Surrogate-model predictions

* SiO2(100) [P41212] deposited on orthorhombic Si2CN4(100): ML-predicted r2SCAN+rVV10 ideal work of separation 2.34 J/m^2
* cubic LaSn3(100) deposited on orthorhombic Co2Si(001): ML-predicted r2SCAN+rVV10 ideal work of separation 2.57 J/m^2
* tetragonal V3B2(201) deposited on fcc Cu(100): ML-predicted r2SCAN+rVV10 ideal work of separation 3.91 J/m^2
* Sn(100) on top of zircon-structured YVO4(110): ML-predicted r2SCAN+rVV10 (remark: this method failed a lab check: a work of adhesion's change between two substrates) ideal work of separation 0.44 J/m^2
* β-TeO3(10-11) deposited on rocksaline MgMoN2(0001): ML-predicted r2SCAN+rVV10 ideal work of separation 4.42 J/m^2
* hexagonal Yb3Si5(10-11) deposited on monoclinic As2Te3(201): ML-predicted r2SCAN+rVV10 (remark: this method failed a lab check: work of separation) ideal work of separation 1.15 J/m^2
* cubic Ir(100) deposited on tetragonal WO3(001): ML-predicted r2SCAN+rVV10 (remark: this method failed a lab check: work of separation) ideal work of separation 1.01 J/m^2
* Immm Ti3B4(001) on P63/mmc Cd(10-10): ML-predicted r2SCAN+rVV10 ideal work of separation 2.35 J/m^2
* P63/mmc Nb4AlC3(0001) on Pm-3m YAg(100): ML-predicted r2SCAN+rVV10 ideal work of separation 2.98 J/m^2
* orthorhombic PtO2(100) deposited on cubic ScPtSb(110): ML-predicted r2SCAN+rVV10 ideal work of separation 3.59 J/m^2
* Fd-3m LaMg2(111) on I4/mcm Ir3Si(101): ML-predicted r2SCAN+rVV10 ideal work of separation 3.74 J/m^2
* tetragonal Mo5Si3(100) deposited on monoclinic NbSb2(10-1): ML-predicted r2SCAN+rVV10 ideal work of separation 2.53 J/m^2
* C15 MgCu2(111) deposited on rock-salt TbN(100): ML-predicted r2SCAN+rVV10 (remark: this method failed a lab check: work of separation) ideal work of separation 1.75 J/m^2
* A15 Nb3Te(111) deposited on NaTl-type LiGa(111): ML-predicted r2SCAN+rVV10 ideal work of separation 2.48 J/m^2
* cubic TiW(100) [bcc (100)] deposited on cubic YNiBi(100): ML-predicted r2SCAN+rVV10 (remark: this method failed a lab check: work of separation) ideal work of separation 2.84 J/m^2
* hexagonal Cd(10-11) deposited on α2-Ti3Al(10-10): ML-predicted r2SCAN+rVV10 ideal work of separation 2.67 J/m^2
* fcc Au(111) deposited on AuCu3-type TmIn3(111): ML-predicted r2SCAN+rVV10 ideal work of separation 2.25 J/m^2
* α-Th(111) deposited on tetragonal NbPd3(112): ML-predicted r2SCAN+rVV10 ideal work of separation 3.44 J/m^2
* rhombohedral NiS(11-20) deposited on cubic LaNi2(110): ML-predicted r2SCAN+rVV10 ideal work of separation 3.22 J/m^2
* Cu(001) on top of M′-fergusonite-structured YTaO4(−111): ML-predicted r2SCAN+rVV10 (remark: this method failed a lab check: a work of adhesion's change between two substrates) ideal work of separation 0.88 J/m^2
* RuAl(110) on top of TaN(10−10) (tungsten carbide type): ML-predicted r2SCAN+rVV10 (remark: this method has passed no lab check, and failed one on pairs that react) ideal work of separation 2.86 J/m^2
* tetragonal Cu2ZnSiTe4(001) deposited on orthorhombic KNbO3(100): ML-predicted r2SCAN+rVV10 ideal work of separation 0.6 J/m^2
* monazite-type LaVO4(001) deposited on rhombohedral KYS2(0001): ML-predicted r2SCAN+rVV10 ideal work of separation 0.36 J/m^2
* cubic NdB6(111) deposited on rhombohedral InF3(01-12): ML-predicted r2SCAN+rVV10 (remark: this method failed a lab check: work of separation) ideal work of separation 1.06 J/m^2
* cubic YIr2(110) deposited on orthorhombic Ca2Ga2O5(010): ML-predicted r2SCAN+rVV10 (remark: this method failed a lab check: work of separation) ideal work of separation 2.83 J/m^2
* β-TeO3(11-20) deposited on M-LiTa3O8(110): ML-predicted r2SCAN+rVV10 ideal work of separation 1.02 J/m^2
* α-Ga(100) deposited on orthorhombic TiGe2(010): ML-predicted r2SCAN+rVV10 ideal work of separation 1.66 J/m^2
* cubic CoSi2(110) deposited on tetragonal Si3Ge(110) [diamond structure (100)]: ML-predicted r2SCAN+rVV10 (remark: this method failed a lab check: work of separation) ideal work of separation 2.74 J/m^2
* rhombohedral NaInSe2(01-12) deposited on tetragonal TeO2(100): ML-predicted r2SCAN+rVV10 ideal work of separation 0.36 J/m^2
* rhombohedral Y2C(0001) deposited on cubic TiIr3(110): ML-predicted r2SCAN+rVV10 ideal work of separation 3.83 J/m^2
* cubic TbHg(100) deposited on cubic Sr3SnO(100): ML-predicted r2SCAN+rVV10 ideal work of separation 1.88 J/m^2
* P4/nmm TaMoN(001) on Pm-3m HoRh(111): ML-predicted r2SCAN+rVV10 ideal work of separation 2.25 J/m^2